Estimated by a model fitted to DFT

{"formula": "4H-SiC", "case": "Ti on the Si sublattice and Cl substituting for C side by side", "xc": "ML-estimated HSE06", "binding energy (positive if they attract) (between neutral defects) [eV]": 1.44}
{"formula": "monoclinic HfO2", "sg": "P21/c", "case": "nearest-neighbor pair of tantalum substituting for hafnium and phosphorus in place of one hafnium atom", "xc": "estimated HSE06", "binding energy (Fermi level at mid-gap) [eV]": 0.19}